Ga7 Ti14 Zn1 (R3̄m)
functional: ML-r2SCAN
hydrostatic bulk modulus: 122 GPa